# Values estimated by a neural network for materials that may not exist (not first-principles results)

## monoclinic KMgBeCl<sub>5</sub> in C2/c
ML-r2SCAN+rVV10 results
m<sub>h</sub>: 4.3 m0

## Ni5(SeO3)4Cl2 in P-1
ML-r2SCAN+U results
m<sub>h</sub>: 9.3 m0

## tetragonal SrWMoO<sub>6</sub> in I4cm
ML-r2SCAN+U results
m<sub>h</sub>: 2.84 m0

## triclinic NaSbH<sub>2</sub>Cl<sub>8</sub> in P-1
ML-r2SCAN+rVV10 results
m<sub>h</sub>: 5.4 m0